Predictions of a model fitted to DFT for real and hypothetical materials (not calculations).

Compound & Symmetry & System & Theory & Remark & Result \\
\hline
Al4GeAs2Se & I-4 & (100) surface & ML-DFT-r2SCAN & - & surface formation energy 0.97 J/m2 \\
amorphous Si$_{0.93}$Zr$_{0.07}$O$_{1.405}$N$_{0.396}$ & - & - & ML-r2SCAN with HSE06's shift & a learned potential made the glass; this method failed a lab check & estimated E$_g$ (Tauc) 4.66 eV \\
amorphous Ga24Ge22Te54 & - & - & ML-DFT-r2SCAN & a learned potential made the glass & ε$_s$ 19.6 \\
TaC(100)/CaMgC$_2$O$_6$(10$\bar{1}$4) interface & - & - & ML-r2SCAN+rVV10 with HSE06 band edges & this method failed a lab check & Schottky barrier height for electrons 2.30 eV \\
amorphous Si79Al12P9 oxide & - & - & ML-r2SCAN+rVV10 & a learned potential made the glass & formation energy per atom -2.92 eV/atom \\
Mn2 Pd3 Pt3 & P4mm, #99 & - & ML-DFT-r2SCAN & - & estimated energy band gap 0.00 eV \\
Cr2 Cu2 Mo4 O1 Ti3 & Pccm, #49 & - & ML-DFT-r2SCAN & - & formation enthalpy -0.41 eV/atom \\
Cr9 Hf1 O17 Pa1 & P$\bar{4}$2m, #111 & - & ML-r2SCAN+U+rVV10 & - & formation enthalpy -2.62 eV/atom \\
Ag21 In35 Pr14 Ru2 Ti1 & Pm, #6 & - & ML-DFT-r2SCAN & - & incompressibility 71 GPa \\
Ge1 P1 Se1 & C2/m, #12 & - & ML-GW (G₀W₀@r2SCAN) & - & estimated energy band gap 1.27 eV \\
Ti-terminated aluminium diboride-type TiB$_2$(0001)–Li(110) interface & - & - & ML-r2SCAN+rVV10 & this method failed a lab check & work of separation (WoS) 2.18 J/m2 \\
Ba2 S3 & Cmc2$_1$, #36 & at 300 K & ML-r2SCAN+rVV10 & - & monoisotopic lattice thermal conductivity 1.02 W/mK \\
Cr1 Pd6 V2 & Fmmm, #69 & (111) face & ML-DFT-r2SCAN & - & surface formation energy 1.92 J/m2 \\
ZnTe$_{0.25}$Se$_{0.75}$/In$_{0.625}$Ga$_{0.375}$As$_{0.9375}$P$_{0.0625}$ heterojunction on Ge(110) & - & - & ML-HSE06 + spin-orbit coupling & this method failed a lab check & valence-band offset (ZnSe$_{0.75}$Te$_{0.25}$ minus In$_{0.625}$Ga$_{0.375}$As$_{0.9375}$P$_{0.0625}$) -0.69 eV \\
Au2 Cr1 Pd4 & P1, #1 & - & ML-DFT-r2SCAN & - & estimated energy band gap 0.00 eV \\
Au1 K1 V2 & P4/mmm, #123 & - & ML-DFT-r2SCAN & - & plasma energy 3.02 eV \\